ZrSc2Bi2 (space group R32), (01-12) surface / ML-r²SCAN / surface formation energy 0.86 J/m^2
tetragonal Rb2TeS4 (space group P42nm), (100) slab / ML-r²SCAN / surface formation energy 0.19 J/m^2
monoclinic Fe4Ta3SnAlC6 (space group P2/m), (001) slab / ML-r²SCAN / surface formation energy 0.86 J/m^2
orthorhombic ThSc3P4 (space group Cmmm), (010) slab / ML-RPBE / surface formation energy 0.61 J/m^2
tetragonal CaAs2Ta2O9 (space group I4/mmm), (100) slab / ML-r²SCAN / surface formation energy 0.51 J/m^2
HfAs (space group I41md), (110) surface / ML-PBEsol / surface formation energy 1.53 J/m^2
tetragonal AgCuMgNiTe4 (space group I-4), (001) slab / ML-r2SCAN+rVV10 / surface formation energy 0.43 J/m^2
Ti2GeN (space group P63/mmc), (10-11) surface / ML-PBEsol / surface formation energy 1.84 J/m^2
orthorhombic Na3Y(CO3)3 (space group Ama2), (110) slab / ML-r²SCAN / surface formation energy 0.62 J/m^2
tetragonal AcLaTeC2 (space group I-4), (100) slab / ML-r²SCAN / surface formation energy 0.66 J/m^2
MgZr3P4 (space group P2/c), (010) surface / ML-RPBE / surface formation energy 0.69 J/m^2
cubic Ca2V2O7 (space group Fd-3m), (110) slab / ML-r²SCAN / surface formation energy 0.77 J/m^2
monoclinic Mg16Ga8SbV7N32 (space group Cm), (110) slab / ML-r²SCAN / surface formation energy 1.54 J/m^2
monoclinic Na2SiS3 (space group P21/c), (11-1) slab / ML-r²SCAN / surface formation energy 0.28 J/m^2
TaIn3O7 (space group P1), (10-1) surface / ML-r2SCAN+rVV10 / surface formation energy 1.43 J/m^2
orthorhombic LaAlTe3 (space group Pnma), (310) slab / ML-r2SCAN+rVV10 / surface formation energy 0.53 J/m^2